# Learned estimates of DFT results for real and hypothetical materials

Compound, Symmetry, Case, Method, Remark, Result
cubic Ba4N12P6S, I-43m, -, ML-r2SCAN+rVV10 and HSE06, -, ion-clamped dielectric constant 4.0
La2AgGaTe5, Cmc21, -, ML-HSE06 hybrid DFT, -, predicted bandgap 0.8 eV
rhombohedral O9Sr3W2, R-3c, -, ML-r2SCAN meta-GGA, -, average linear thermal expansivity at T = 300 K 18 10⁻⁶/K
amorphous Ba0.8Si0.2O1.2/4H-SiC gate stack, -, -, ML-r2SCAN with hybrid band edges, a learned potential made the glass; this method failed a lab check, conduction-edge offset (Ba0.8Si0.2O1.2 relative to 4H-SiC) 0.3 eV
IrC4O4Cl2, C2/c, -, ML-r2SCAN+rVV10, -, electron band mass 8 m_0
tetragonal As2BeMo2N2Zn, I-42d, -, ML-r2SCAN meta-GGA, -, εs 24
(0001)-oriented trigonal As4Ca3Cu2Zn2 surface, P-3m1, from the bulk band edges, ML-HSE06 hybrid DFT, -, ionisation energy 3.9 eV
cubic titanium carbide (100)/Nb2B(001) [I4/mcm] interface, -, -, ML-r2SCAN+rVV10, this method failed a lab check, work of separation per unit area 4.2 J/m2